A fitted model's guesses for possibly hypothetical materials

an ML model of a dielectric-dependent hybrid + SOC run on PbSnO₃–PbZrO₃ heterointerface, coherently strained to (001)-oriented AgTa₀.₂₅Nb₀.₇₅O₃ (remark: this method failed a lab check) finished: electron barrier from the first layer into the second = 0.54 eV
an ML model of a dielectric-dependent hybrid + SOC run on NaTaₓSb₁₋ₓO₃ (x = 0.25)–CaSnO₃ heterointerface, coherently strained to (001)-oriented NdGaO₃ (remark: this method failed a lab check) finished: electron barrier from the first layer into the second = 0.78 eV
an ML model of a dielectric-dependent hybrid + SOC run on CaHfO₃–CaSnO₃ heterointerface, coherently strained to (001)-oriented PbZrO₃ (remark: this method failed a lab check) finished: electron barrier from the first layer into the second = -2.54 eV
an ML model of a dielectric-dependent hybrid + SOC run on LaInO₃–KNbₓSb₁₋ₓO₃ (x = 0.75) heterointerface, coherently strained to (001)-oriented GdScO₃ (remark: this method failed a lab check) finished: electron barrier from the first layer into the second = -2.15 eV
an ML model of a dielectric-dependent hybrid + SOC run on β-Al0.75In0.25GaO3/β-Al1.5In0.25Ga0.25O3 on β-Al0.5Ga1.5O3(−201) (remark: this method failed a lab check) finished: electron barrier from the first layer into the second = 0.50 eV
an ML model of a dielectric-dependent hybrid + SOC run on BaₓPb₁₋ₓHfO₃ (x = 0.5)–SrZrₓHf₁₋ₓO₃ (x = 0.75) heterointerface, coherently strained to (001)-oriented Ca₀.₅Pb₀.₅Zr₀.₅Sn₀.₅O₃ (remark: this method failed a lab check) finished: electron barrier from the first layer into the second = 0.95 eV
an ML model of a dielectric-dependent hybrid + SOC run on SrHf0.75Ge0.25O3/LaGa0.5Sc0.5O3 on LaScO3(001) (remark: this method failed a lab check) finished: electron barrier from the first layer into the second = 0.36 eV
an ML model of a dielectric-dependent hybrid + SOC run on BiGaO₃–BaTiO₃ heterointerface, coherently strained to (001)-oriented KTaO₃ (remark: this method failed a lab check) finished: electron barrier from the first layer into the second = -0.47 eV
an ML model of a dielectric-dependent hybrid + SOC run on KNbO₃–BaₓSr₁₋ₓHfO₃ (x = 0.5) heterointerface, coherently strained to (001)-oriented BaHf₀.₅Ge₀.₅O₃ (remark: this method failed a lab check) finished: electron barrier from the first layer into the second = 2.68 eV
an ML model of a dielectric-dependent hybrid + SOC run on PbHfO3/SrTiO3 on La0.5Bi0.5Ga0.25Sc0.75O3(001) (remark: this method failed a lab check) finished: electron barrier from the first layer into the second = -0.43 eV
an ML model of a dielectric-dependent hybrid + SOC run on KNbO₃–PbTiO₃ heterointerface, coherently strained to (001)-oriented BiAlO₃ (remark: this method failed a lab check) finished: electron barrier from the first layer into the second = 0.63 eV
an ML model of a dielectric-dependent hybrid + SOC run on β-Al₀.₂₅In₀.₅Ga₁.₂₅O₃–β-AlGaO₃ heterointerface, coherently strained to (2̄01)-oriented β-Ga₂O₃ (remark: this method failed a lab check) finished: electron barrier from the first layer into the second = 0.88 eV
an ML model of a dielectric-dependent hybrid + SOC run on β-Al0.25In0.5Ga1.25O3/β-Ga2O3 on β-Al0.5In0.5GaO3(010) (remark: this method failed a lab check) finished: electron barrier from the first layer into the second = 0.17 eV
an ML model of a dielectric-dependent hybrid + SOC run on BaₓCa₁₋ₓHfO₃ (x = 0.5)–KTaₓNb₁₋ₓO₃ (x = 0.75) heterointerface, coherently strained to (001)-oriented SrHfO₃ (remark: this method failed a lab check) finished: electron barrier from the first layer into the second = -2.28 eV
an ML model of a dielectric-dependent hybrid + SOC run on β-Al1.5In0.25Ga0.25O3/β-Al0.75Ga1.25O3 on β-Al1.5In0.5O3(−201) (remark: this method failed a lab check) finished: electron barrier from the first layer into the second = -0.45 eV
an ML model of a dielectric-dependent hybrid + SOC run on SrGeO₃–KTaₓNb₁₋ₓO₃ (x = 0.75) heterointerface, coherently strained to (001)-oriented La₀.₅Bi₀.₅Al₀.₂₅Sc₀.₇₅O₃ (remark: this method failed a lab check) finished: electron barrier from the first layer into the second = 0.98 eV